Learned estimates of DFT results for known or invented materials.

Crystal, Method, Remark, Ideal work of separation (W_sep) [J m⁻²]
Mo₃Ge(111) (Pm3̄n)/Ti₃Se₄(101̄0) (P6₃/m), ML-r²SCAN+rVV10, this method failed a lab check, 2.57
aluminum(110) (Fm3̄m)/yttrium indium oxide (112̄0) (P6₃cm), ML-r²SCAN+rVV10, this method failed a lab check, 1.71
"F-43m NbFeSb(110) on P63/mmc Hf(0001), fit 2", ML-r²SCAN+rVV10, this method failed a lab check, 3.98
"P63/mmc Al5C3N(0001) on P42/mnm SnO2(110), fit 2", ML-r²SCAN+rVV10, this method failed a lab check, 1.21
tin dioxide (101) (P4₂/mnm)/copper gallium telluride (110) (I4̄2d), ML-r²SCAN+rVV10, this method failed a lab check, 0.90
hafnium oxide (110) (Fm3̄m)/zirconium diselenide (0001) (P3̄m1), ML-r²SCAN+rVV10, this method failed a lab check, 0.53
Fm-3m Li3Sb(110) on Pm-3m LaAlO3(110), ML-r²SCAN+rVV10, this method failed a lab check, 1.34
scandium diboride (112̄0) (P6/mmm)/silver aluminum sulfide (103) (I4̄2d), ML-r²SCAN+rVV10, this method failed a lab check, 2.17
titanium diantimonide (110) (I4/mcm)/CsS(011) (Immm), ML-r²SCAN+rVV10, this method failed a lab check, 0.56
IrGe(001) (Pnma)/strontium dialuminate (100) (C2/c), ML-r²SCAN+rVV10, this method failed a lab check, 1.00
NaScO₂(0001) (R3̄m)/TmAu(110) (Pm3̄m), ML-r²SCAN+rVV10, this method failed a lab check, 0.75
calcium pyroniobate (110) (Fd3̄m)/barium telluride (100) (Fm3̄m), ML-r²SCAN+rVV10, this method failed a lab check, 0.50
ruthenium(101̄0) (P6₃/mmc)/lead iodide (0001) (P6₃mc) [4H polytype], ML-r²SCAN+rVV10, this method failed a lab check, 0.93
potassium hydride (100) (Fm3̄m)/Si₃C(112) (P4̄m2) [diamond structure (110)], ML-r²SCAN+rVV10, this method failed a lab check, 0.67
Pm-3m FeNi3(100) on P-6m2 NbN(10-10), ML-r²SCAN+rVV10, this method failed a lab check, 3.39
P6/mmm VB2(10-11) on Pa-3 ZnSe2(110), ML-r²SCAN+rVV10, this method failed a lab check, 1.33
beryllium oxide (0001)A (P6₃mc)/praseodymium scandate (100) (Pnma), ML-r²SCAN+rVV10, this method failed a lab check, 2.38
silica(100) (I4̄2d)/PaAs(100) (Fm3̄m), ML-r²SCAN+rVV10, this method failed a lab check, 2.11
platinum(111) (Fm3̄m)/magnesium antimonate (100) (P4₂/mnm), ML-r²SCAN+rVV10, this method failed a lab check, 1.45
Ag₂BaSnS₄(001) (I222)/strontium tungstate (001) (I4₁/a), ML-r²SCAN+rVV10, this method failed a lab check, 0.50
neodymium oxychloride (001) (P4/nmm)/scandium fluoride (100) (Pm3̄m), ML-r²SCAN+rVV10, this method failed a lab check, 0.57
Fm-3m BaF2(111) on Fd-3m ZnAl2O4(110), ML-r²SCAN+rVV10, this method failed a lab check, 1.13
P21/m Ta2Se3(10-1) on F-43m GaN(110), ML-r²SCAN+rVV10, this method failed a lab check, 0.53
gold(100) (Fm3̄m)/Pt₅Se₄(001) (P2₁/c), ML-r²SCAN+rVV10, this method failed a lab check, 1.52
yttrium orthoaluminate (001) (Pnma)/RbHgF₃(110) (Pm3̄m), ML-r²SCAN+rVV10, this method failed a lab check, 1.97
Lu₂WO₆(100) (P2/c)/pentaniobium trisilicide (100) (I4/mcm), ML-r²SCAN+rVV10, this method failed a lab check, 2.41
tin dioxide (100) (P4₂/mnm)/Hf₅Al₃N(101̄0) (P6₃/mcm), ML-r²SCAN+rVV10, this method failed a lab check, 4.29
"P4/mmm K2PtCl4(111) on Pm-3m BaSnO3(110), fit 2", ML-r²SCAN+rVV10, this method failed a lab check, 0.60
iron rhodium (110) (Pm3̄m)/MgSe₂(100) (Pa3̄), ML-r²SCAN+rVV10, this method failed a lab check, 1.95
"Pnma GaO2H(100) on P-6m2 WC(10-10), fit 2", ML-r²SCAN+rVV10, this method failed a lab check, 0.86
"tantalum nitride (101̄1) (P6̄m2)/aluminum antimonide (111)A (F4̄3m), coincidence cell 3", ML-r²SCAN+rVV10, this method failed a lab check, 2.81
niobium gallium carbide (0001) (P6₃/mmc)/platinum silicide (011) (Pnma), ML-r²SCAN+rVV10, this method failed a lab check, 3.96